# Approximate values from a learned model for materials that may not exist (not simulated directly)

crystal	symmetry	theory	least unscreened plasma energy over polarisations [eV]
monoclinic AuBa₃Ni	P2₁/m	ML-r²SCAN	1.62
hexagonal AlGe₈Sc₉Si	P6̄m2	ML-r²SCAN	1.87